Estimates for ideal, clean interfaces

Crystal & Theory & Remark & Work of separation [J/m²] \\
\hline
Fe$_{3}$Al(100) grown on PtGeSe(010) & estimated r2SCAN+rVV10 & this method failed a lab check: work of separation & 2.37 \\
LiCl(100) grown on TlBr(110) & estimated r2SCAN+rVV10 & - & 0.26 \\
P42/mnm GeO2(101) on P-31m PbSb2O6(11-20) & estimated r2SCAN+rVV10 & - & 1.23 \\
Fm-3m NdTe(100) on Fm-3m LuN(100) & estimated r2SCAN+rVV10 & this method failed a lab check: work of separation & 0.69 \\
Ta(100) grown on Ni$_{3}$C(10$\bar{1}$4) & estimated r2SCAN+rVV10 & - & 5.35 \\
V$_{3}$Si(100) grown on Zn(0001) & estimated r2SCAN+rVV10 & - & 2.89 \\
Fm-3m Pd(100) on I4/m Zr5Te4(110) & estimated r2SCAN+rVV10 & - & 2.6 \\
Nb$_{3}$Se$_{4}$(10$\bar{1}$0) grown on Si$_{2}$N$_{2}$O(110) & estimated r2SCAN+rVV10 & this method failed a lab check: work of separation & 1.43 \\
Re(0001) on LaOCl(001) (matlockite structure) & estimated r2SCAN+rVV10 & this method failed a lab check: a work of adhesion's change between two substrates & 0.62 \\
LaCd(111) grown on trigonal GeO$_{2}$(10$\bar{1}$0) & estimated r2SCAN+rVV10 & this method failed a lab check: work of separation & 3.87 \\
ZrSiS(001) grown on Rb$_{2}$Se$_{3}$(010) & estimated r2SCAN+rVV10 & this method failed a lab check: work of separation & 0.33 \\
Pt$_{3}$Sn(111) deposited on WO$_{3}$(001) & estimated r2SCAN+rVV10 & this method failed a lab check: a work of adhesion's change between two substrates & 0.67 \\
Ru$_{2}$Si(010) grown on PdS(110) & estimated r2SCAN+rVV10 & this method failed a lab check: work of separation & 2.23 \\
Nb$_{2}$C(100) grown on ScSe(100) & estimated r2SCAN+rVV10 & - & 1.92 \\
V$_{5}$Si$_{3}$(110) grown on Ti$_{2}$AlC(0001) & estimated r2SCAN+rVV10 & - & 4.25 \\
PtCoO$_{2}$(0001) grown on Co$_{2}$B(101) & estimated r2SCAN+rVV10 & - & 5.53 \\